Estimates for ideal, clean interfaces

- Ni(111)–GaPO4(01−12) interface: surrogate r2SCAN+rVV10 (remark: this method failed a lab check: a work of adhesion's change between two substrates) ideal work of separation (W_sep) 1.16 J/m^2